Output of a DFT surrogate

At the ML-PBE0 level, Mg₈Sc₁₅BiO₃₂ (R3̄m, no. 166) (remark: without LO-TO splitting) shows a top zone-centre optical mode of 677 cm^-1. According to ML-r2SCAN and r2SCAN+rVV10, CsYZnTe₂Se (Cmcm, no. 63) has a static dielectric constant ε0 of 11.3. At the ML-r2SCAN with HSE06 band edges level, a film of TiGa₃ on Ga₂AsP(110) (remark: this method failed a lab check) shows a ΦBn of 1.03 eV. At the ML-r²SCAN level, a-Al₂O₃ with an Al₃Ir overlayer (remark: a learned potential made the glass; this method failed a lab check) shows a Φm,eff of 3.65 eV. According to ML-r²SCAN, Mg dissolved in Ag at 800 K has a ΔG_seg (bulk → GB) of -0.13 eV. According to ML-HSE, Cs3Bi3PaSe8 (R-3m) has a predicted band gap of 1.69 eV. According to ML-r2SCAN with HSE06's shift, amorphous (Al₂O₃)₀.₆₅₂(Ta₂O₅)₀.₁₃₄(TeO₂)₀.₂₁₄ (remark: a learned potential made the glass; this method failed a lab check) has a predicted band gap energy by the Tauc method of 4.63 eV. According to ML-HSE, amorphous Si53Al30Mg17 oxide (remark: a learned potential made the glass) has a predicted band gap including tail states of 5.56 eV. At the ML-r²SCAN level, the (211) surface of OsCu (Pmma) shows a vacuum work function of 4.96 eV. At the ML-r2SCAN with HSE06's shift level, amorphous Hf78Zr22 oxynitride with 30% N (remark: a learned potential made the glass; this method failed a lab check) shows a predicted band gap energy by the Tauc method of 3.53 eV. According to ML-r²SCAN, ordered MgSi₀.₆Sn₀.₄Sb₂ (P1̄, no. 2) has a static dielectric constant ε0 of 14.0. According to an ML model of a learned potential, amorphous Ga₁₃Ge₂₆Se₆₁ (at.%) has a mass per unit volume of 4.44 g/cc.